Approximate values from a learned model:

Formula	Symmetry	Theory	Remark	Result
NaY2Ga2C	P4/mmm	ML-r2SCAN	-	bulk modulus 64 GPa
YZn12 on Si(001)	-	ML-r2SCAN with HSE06 band edges	this method failed a lab check	electron barrier 0.34 eV
Sr<sub>2</sub>ScO<sub>3</sub>F	I4mm, no. 107	ML-r2SCAN	-	electron effective mass 0.58 m_e
Zr<sub>4</sub>BeB<sub>3</sub>Lu<sub>2</sub>	Pmma, no. 51	ML-r2SCAN	-	resistivity at 300 K 73 μΩ cm